Predictions of a model fitted to DFT for known or invented materials

Within ML-r2SCAN+rVV10 with HSE06 band edges, I4/mmm Sr4As2O(101) on Fm-3m CaSe(100) is found to have a hole barrier from Sr4As2O into CaSe of 1.2 eV.

Within ML-r2SCAN+rVV10 with HSE06 band edges, a rhombohedral Ga2O3 (0001)/PbS (111) heterostructure is found to have a hole barrier from Ga2O3 into PbS of -3.4 eV.

P-31m CaSb2O6(11-20) on F-43m CdTe(110), fit 2 was studied in ML-r2SCAN+rVV10 with HSE06 band edges, where its hole barrier from CaSb2O6 into CdTe equals -3.0 eV.

Within ML-r2SCAN+rVV10 with HSE06 band edges, Fmmm Cs2P3(100) on Pnma LaYO3(001) is found to have a hole barrier from Cs2P3 into LaYO3 of 2.4 eV.

a BaF2 (110)/InGaO3 (10-10) heterostructure was studied in ML-r2SCAN+rVV10 with HSE06 band edges, where its hole barrier from BaF2 into InGaO3 equals -2.5 eV.

Within ML-r2SCAN+rVV10 with HSE06 band edges, an Ag2ZnSnS4 (110)/Xe (111) heterostructure is found to have a hole barrier from Ag2ZnSnS4 into Xe of 2.0 eV.

a rhombohedral Al2O3 (11-23)/cubic C (100) heterostructure, fit 3 was studied in ML-r2SCAN+rVV10 with HSE06 band edges, where its hole barrier from Al2O3 into C equals -2.8 eV.

Within ML-r2SCAN+rVV10 with HSE06 band edges, Cmcm SnSe(010) on R3m InGaZnO4(11-20) is found to have a hole barrier from SnSe into InGaZnO4 of 2.6 eV.

Within ML-r2SCAN+rVV10 with HSE06 band edges, a Na2PtO2 (001)/BaS (100) heterostructure is found to have a hole barrier from Na2PtO2 into BaS of 0.7 eV.

Within ML-r2SCAN+rVV10 with HSE06 band edges, a Sc2Si2O7 (110)/BaAgSb (11-20) heterostructure is found to have a hole barrier from Sc2Si2O7 into BaAgSb of -4.8 eV.

a Cu2GeS3 (010)/CuInSe2 (110) heterostructure was studied in ML-r2SCAN+rVV10 with HSE06 band edges, where its hole barrier from Cu2GeS3 into CuInSe2 equals 0.2 eV.

Within ML-r2SCAN+rVV10 with HSE06 band edges, a CaHBr (001)/CuInSe2 (101) heterostructure is found to have a hole barrier from CaHBr into CuInSe2 of -1.6 eV.

Within ML-r2SCAN+rVV10 with HSE06 band edges, P-3m1 MgI2(0001) on Amm2 SrNb6O16(010) is found to have a hole barrier from MgI2 into SrNb6O16 of 0.8 eV.

Within ML-r2SCAN+rVV10 with HSE06 band edges, a GeS (100)/Ge (110) heterostructure is found to have a hole barrier from GeS into Ge of -0.9 eV.

Within ML-r2SCAN+rVV10 with HSE06 band edges, P63mc AlN(10-10) on P63/mmc WSe2(0001), fit 2 is found to have a hole barrier from AlN into WSe2 of -1.5 eV.

Within ML-r2SCAN+rVV10 with HSE06 band edges, a Gd3BiO3 (001)/TiS2 (0001) heterostructure (remark: 4f levels left out) is found to have a hole barrier from Gd3BiO3 into TiS2 of 0.6 eV.

a Cu2O (110)/LaCuOS (001) heterostructure was studied in ML-r2SCAN+rVV10 with HSE06 band edges, where its hole barrier from Cu2O into LaCuOS equals 0.0 eV.

a CaO (100)/BaS (100) heterostructure was studied in ML-r2SCAN+rVV10 with HSE06 band edges, where its hole barrier from CaO into BaS equals -0.5 eV.

Within ML-r2SCAN+rVV10 with HSE06 band edges, a CaS (100)/SrNiF6 (10-10) heterostructure is found to have a hole barrier from CaS into SrNiF6 of 3.0 eV.

a Ba3Nb2O8 (0001)/Ag3PS4 (010) heterostructure was studied in ML-r2SCAN+rVV10 with HSE06 band edges, where its hole barrier from Ba3Nb2O8 into Ag3PS4 equals -0.5 eV.

an YPO4 (100)/SnO2 (110) heterostructure was studied in ML-r2SCAN+rVV10 with HSE06 band edges, where its hole barrier from YPO4 into SnO2 equals -0.6 eV.

a PbSe (111)/NaLuS2 (10-14) heterostructure, fit 2 was studied in ML-r2SCAN+rVV10 with HSE06 band edges, where its hole barrier from PbSe into NaLuS2 equals 1.7 eV.

Within ML-r2SCAN+rVV10 with HSE06 band edges, P63mc GaN(10-10) on I-42d CuGaSe2(101) is found to have a hole barrier from GaN into CuGaSe2 of -1.2 eV.

a NiO (100)/ZnO (10-10) heterostructure was studied in ML-r2SCAN+rVV10 with HSE06 band edges, where its hole barrier from NiO into ZnO equals 0.5 eV.

a PtS2 (0001)/tetragonal HfO2 (100) heterostructure, fit 2 was studied in ML-r2SCAN+rVV10 with HSE06 band edges, where its hole barrier from PtS2 into HfO2 equals 1.1 eV.

Within ML-r2SCAN+rVV10 with HSE06 band edges, an InAs (110)/Mg2Ge (110) heterostructure, fit 2 is found to have a hole barrier from InAs into Mg2Ge of -0.6 eV.

Within ML-r2SCAN+rVV10 with HSE06 band edges, a SrS (100)/WS2 (0001) heterostructure is found to have a hole barrier from SrS into WS2 of 0.1 eV.

Within ML-r2SCAN+rVV10 with HSE06 band edges, a ZnIn2Se4 (100)/WSe2 (0001) heterostructure is found to have a hole barrier from ZnIn2Se4 into WSe2 of -1.7 eV.

Within ML-r2SCAN+rVV10 with HSE06 band edges, a LiAlSi (110)/PbTe (111) heterostructure is found to have a hole barrier from LiAlSi into PbTe of 0.7 eV.

Within ML-r2SCAN+rVV10 with HSE06 band edges, a Rb2ZnCl4 (001)/SrAu2O4 (110) heterostructure is found to have a hole barrier from Rb2ZnCl4 into SrAu2O4 of -1.6 eV.

Within ML-r2SCAN+rVV10 with HSE06 band edges, I41/amd LuVO4(100) on Cmcm Ta3N5(001) is found to have a hole barrier from LuVO4 into Ta3N5 of -2.8 eV.

Within ML-r2SCAN+rVV10 with HSE06 band edges, a WS2 (0001)/NbBO4 (100) heterostructure is found to have a hole barrier from WS2 into NbBO4 of 3.4 eV.